Neural-network predictions for known or invented materials

When V on Ta's site in Ta2Pd3Se8 (Pbam) is calculated with ML-r2SCAN with HSE06 band edges (remark: further charges may be stable), the transition level above valence band (0/-1) is 0.95 eV.
We ran ML-HSE06 on a Li-on-Mg substitution (Li_Mg) in chalcopyrite magnesium germanium phosphide (remark: further charges may be stable) and found that its transition level above valence band (0/-1) is 0.09 eV.
When Sc4AgC2Cl5 (P-3m1) is calculated with ML-HSE06, the estimated band gap is 1.19 eV.
We ran ML-r2SCAN+rVV10 on amorphous Mo50Y43Hf7 oxide (remark: a learned potential made the glass) and found that its density is 5.61 g/cm³.